compound  space group  method  elastic modulus c33 [GPa]
La2Ni3As4  P-4m2  ML-r2SCAN+rVV10  173